Rough figures, taken from calculations and perturbed at random

approximate DFT-r2SCAN gives Ta migration by the interstitial mechanism in GaP (F-43m) (zinc-blende, charge 0, unpaired electrons: 1) (remark: The search reached its limit of time before it had tried every likely hop, so a lower path is likelier than usual; If the spin changes on the way, to 3 unpaired electrons, the barrier in r2SCAN could be as low as 1.66 eV; If the spin changes on the way, to 3 unpaired electrons, the barrier in HSE06 could be as low as 1.70 eV) a migration barrier (in all three dimensions) of 2.05 eV.
approximate DFT-HSE06 predicts that C on Ge's site next to Ga on Ge's site in diamond-cubic Ge (Fd-3m) has a binding energy (positive if they attract) (Fermi level at the conduction band's bottom) of 0.78 eV.
approximate DFT-HSE06 predicts that the Ca_Al–N_O complex in α-Al₂O₃ (remark: the host may rearrange around Ca_Al–N_O(+2)) has a binding energy (positive if they attract) (Ca_Al(0) + N_O(+2) → Ca_Al–N_O(+2)) of 3.56 eV.
approximate DFT-HSE06 gives a vacancy of Si next to interstitial H in alpha-quartz SiO2 (P3221) (remark: v_Si–H_i(-1) may not be converged) a transition level above valence band (-1/-2) of 4.29 eV.
approximate DFT-HSE06 gives tantalum diffusing interstitially in rhombohedral AlLaO₃ (R3̄c, #167) (doubly positive, unpaired electrons: 1) a migration barrier (in all three dimensions) of 1.31 eV.
approximate DFT-HSE06 gives N on C's site next to P on Si's site in 4H-SiC (P63mc) a binding energy (positive if they attract) (between neutral defects) of 0.87 eV.
approximate DFT-HSE06 predicts that the Zr_Hf–Oᵢ complex in monoclinic HfO₂ has a binding energy (positive if they attract) (Zr_Hf(0) + O_i(+2) → Zr_Hf–O_i(+2)) of -0.39 eV.
approximate DFT-r2SCAN predicts that carbon-vacancy-assisted migration of carbon-site boron in rock-salt TaC (Fm3̄m, #225) has a migration barrier (in all three dimensions) of 4.35 eV.
approximate DFT-HSE06 gives the As_Si–As_Si complex in Si-I a binding energy (positive if they attract) (As_Si(+1) + As_Si(+1) + e⁻ → As_Si–As_Si(+1)) of -0.04 eV.
approximate DFT-HSE06 predicts that the Al_Si–C_N complex in beta-Si₃N₄ has a transition level above valence band (0/-1) of 1.68 eV.
approximate DFT-r2SCAN gives silver diffusing interstitially in fluorite-type CaF₂ (Fm3̄m, #225) (singly positive) (remark: r2SCAN's barrier changed by -0.33 eV from the smaller supercell to the larger, so it may not be converged in the cell's size) a migration barrier (in all three dimensions) of 2.14 eV.
approximate DFT-HSE06 gives the C_N–Li_Ga complex in hexagonal GaN (remark: C_N–Li_Ga can rearrange into a lower defect) a binding energy (positive if they attract) (Fermi level at the conduction band's bottom) of -1.89 eV.
approximate DFT-HSE06 predicts that the C_N–V_B complex in h-BN (P6₃/mmc, #194) (remark: C_N–v_B(+1) can rearrange into a lower defect; C_N–v_B can rearrange into a lower defect) has a transition level above valence band (+1/-1) of 2.13 eV.
approximate DFT-HSE06 gives C on O's site next to Ti on Zr's site in monoclinic ZrO2 (P21/c) a binding energy (positive if they attract) (C_O(+2) + Ti_Zr(0) → C_O–Ti_Zr(+2)) of 1.69 eV.
approximate DFT-HSE06 predicts that the Hf_La–Sr_La complex in hexagonal La₂O₃ (P3̄m1, #164) has a transition level above valence band (-1/-2) of 4.97 eV.
approximate DFT-r2SCAN predicts that H migration by the interstitial mechanism in MoS2 (P63/mmc) (bulk 2H, charge +1) has a migration barrier (within the (0 0 1) plane) of 0.16 eV.
approximate DFT-HSE06 predicts that the Ta_Hf–Y_Hf complex in ZrHfO₄ (Pc, #7) (an ordered alloy) has a transition level above valence band (0/-1) of 4.6 eV.
approximate DFT-r2SCAN gives beryllium diffusing interstitially in zircon-type HfSiO₄ (I4₁/amd, #141) (doubly positive) a migration barrier (along [0 0 1]) of 0.3 eV.
approximate DFT-HSE06 predicts that the Si_Al–V_Al complex in zinc-blende AlAs (remark: Si_Al–v_Al can rearrange into a lower defect) has a transition level above valence band (+1/0) of -0.26 eV.
approximate DFT-HSE06 gives the S_N–V_N complex in wurtzite AlN (P6₃mc, #186) a binding energy (positive if they attract) (S_N(0) + v_N(-2) → S_N–v_N(-2)) of 1.53 eV.
approximate DFT-HSE06 gives the In_Ga–Liᵢ complex in β-Ga₂O₃ (C2/m, #12) a binding energy (positive if they attract) (In_Ga(0) + Li_i(+1) → In_Ga–Li_i(+1)) of 0.3 eV.
approximate DFT-HSE06 predicts that the Mg_Sc–V_Sc complex in cubic Sc₂O₃ (remark: Mg_Sc–v_Sc(+1) can rearrange into a lower defect; the host may rearrange around Mg_Sc–v_Sc(+1)) has a transition level below conduction band (+1/0) of 4.67 eV.
approximate DFT-HSE06 gives cobalt diffusing interstitially in orthorhombic Si₂N₂O (Cmc2₁, #36) (net charge 0, unpaired electrons: 1) a migration barrier (along [0 0 1]) of 0.15 eV.
approximate DFT-HSE06 gives phosphorus-vacancy-assisted migration of phosphorus-site arsenic in zinc-blende InP (F4̄3m, #216) (singly positive) a migration barrier (in all three dimensions) of 2.58 eV.